Learned estimates of DFT results for real and hypothetical materials (not simulated directly).

Task: estimate the ML-r2SCAN, from the Fermi surface result for orthorhombic HfMn6Ga6 (Imm2, #44).
Answer: direction-averaged plasma frequency 1.72 eV

Task: estimate the ML-r2SCAN result for a dilute Ru impurity in copper.
Answer: dissolution energy from the elemental solute 1.06 eV

Task: estimate the ML-r2SCAN+rVV10 with HSE06 band edges result for I4/mmm In(110) on Pm-3m SrTiO3(110) (remark: this method failed a lab check).
Answer: n-type Schottky barrier height 0.20 eV

Q: What does ML-r2SCAN+U give for GaCrF6 (R-3)?
A: The formation enthalpy is -3.01 eV per atom.